These calculated values have been blurred a little, so none is exact

With approximate HSE06, we obtain for Mg on the Hf site paired with N at an O site in monoclinic HfO2 (P21/c) (remark: Mg_Hf–N_O(+3) has rearranged away from the named sites; the host may rearrange around N_O(+3)) a complex binding energy for total charge +3 of 3.1 eV.
Calculations on N migration by the vacancy mechanism in Al2O3 (R-3c) (corundum, on O's site, paired with a vacancy of O, charge +1) with approximate r2SCAN yield a long-range migration barrier (in all three dimensions) of 2.36 eV.
Calculations on He interstitial [0] in 3C-SiC with approximate HSE06 yield a diffusion barrier (in all three dimensions) of 1.67 eV.
Calculations on Mg in place of one Hf atom paired with a H_i interstitial in HfZrO4 (Pc) (an ordered alloy) with approximate HSE06 (remark: the host may rearrange around Mg_Hf–H_i(+2); a lower state of Mg_Hf–H_i(+2) may be missing; the host may rearrange around Mg_Hf(+1); a lower state of Mg_Hf(+1) may be missing) yield a binding energy (positive if they attract) (Mg_Hf(+1) + H_i(+1) → Mg_Hf–H_i(+2)) of 0.67 eV.
With approximate r2SCAN, we obtain for interstitial Mn atoms, q = +3 in Ga2O3 (β-phase, unpaired electrons: 4) an activation energy for migration (along [0 1 0]) of 0.59 eV.
Calculations on the Ca_Ga-Cd_Ga pair in wurtzite GaN with approximate HSE06 yield a binding energy of the complex formed via Ca_Ga(0) + Cd_Ga(-1) → Ca_Ga–Cd_Ga(-1) of 0.08 eV.
Calculations on a Hf_Al substitution next to an extra, interstitial N atom in wurtzite AlN with approximate HSE06 yield an energy released by the reaction Hf_Al(+1) + N_i(-1) → Hf_Al–N_i(0) of 1.79 eV.